Surrogate-model predictions for real and hypothetical materials (not simulated directly).

Pa3Mg9P2Se12S3 [#1]
functional: ML-HSE06
predicted energy gap: 1.24 eV

SnAu2Cu [#129]
functional: ML-r2SCAN
E_f: 0.01 eV atom⁻¹

CaAg2SiS4 [#31], Va_S defect
functional: ML-HSE06
remark: further charges may be stable
(0/−1) acceptor level above the valence band: 2.38 eV

BeK2Te2 [#72]
functional: ML-r²SCAN+rVV10
effective mass of electrons: 0.77 m_0